formula & symmetry & case & theory & remark & result \\
\hline
La0.5Y0.5Al0.75Sc0.25O3/BaHfxSn1−xO3 (x = 0.25) heterostructure, strained to Ba0.5Ca0.5TiO3 (001) & - & - & an ML model of a dielectric-dependent hybrid with spin–orbit coupling & this method failed a lab check & hole barrier from the first layer into the second 0.54 eV \\
ZnBe3Te4 & P-4m2 & interstitial Cu & an ML model of the study of a defect (r2SCAN, against HSE06's band edges) & further charges may be stable & defect's formation energy in mid-gap, under the growth that favours it 1.92 eV \\
NaGaSnP2 & R3m & (01-15) surface & ML-r2SCAN+rVV10 & - & surface energy 0.77 J/m² \\
benitoite-type BaSnSi3O9 & - & boron dopant on a silicon site, at the chemical potential limit most favorable to the defect & ML-r2SCAN with HSE06 band edges & further charges may be stable & formation energy with Fermi level in mid gap 1.06 eV \\